Task: estimate the ML-r²SCAN result for trigonal copper indium telluride (Cu3InTe4) (space group P3m1).
Answer: formation energy with spin-orbit coupling -0.15 eV/atom